Output of a DFT surrogate for known or invented materials (not simulated directly).

La2AgGa2 [C2/m]
functional: ML-r²SCAN
heat of formation: -0.57 eV per atom

Y3AuGa3 [Cmcm]
functional: ML-r²SCAN
estimated energy band gap: 0.00 eV

Ti3Ga2Ge2SiTe (1 0 3) [I-4m2]
functional: ML-r2SCAN+rVV10
vacuum work function: 4.35 eV

glassy Te75Ge14As11
functional: ML-r2SCAN+D3
remark: a learned potential made the glass
energy of formation: 0.10 eV per atom

GaAs0.6875Sb0.3125/Ge on Si0.25Ge0.75(001)
functional: ML-HSE06+SOC
remark: this method failed a lab check
conduction band discontinuity ΔEc (positive if higher in Ge): -0.02 eV

Rb5Ge3 [P4/mmm]
functional: ML-r²SCAN
estimated energy band gap: 0.00 eV

glassy SiO2-ZnO-B2O3-Al2O3 (32.7 mol% ZnO, 13.9 mol% B2O3 and 7.3 mol% Al2O3, balance SiO2)
functional: ML-r2SCAN+rVV10
remark: a learned potential made the glass
material density: 2.95 g/cm3

PdCu3 contact to BAs(001)
functional: ML-r2SCAN with HSE06 band edges
remark: this method failed a lab check
φBn: 1.38 eV

P2Os2RuClO15 (1 0 0) [Pnma], from the bulk band edges
functional: ML-r²SCAN
valence band maximum below the vacuum level: 7.58 eV

amorphous B0.8Ge0.2O1.6 on monolayer WSe2
functional: ML-r2SCAN with hybrid band edges
remark: a learned potential made the glass; this method failed a lab check
conduction band offset (CBO, barrier for electrons): 1.97 eV

glassy SiO2-Y2O3-Sc2O3-La2O3 (16.3 mol% Y2O3, 12.9 mol% Sc2O3 and 6.8 mol% La2O3, balance SiO2)
functional: an ML model of a learned potential
mass density ρm: 3.79 g/cm3

P6/mmm LaGa2(10-12) on R3m GeTe(11-20)
functional: ML-r2SCAN+rVV10 with HSE06 band edges
remark: this method failed a lab check
φBn: 0.44 eV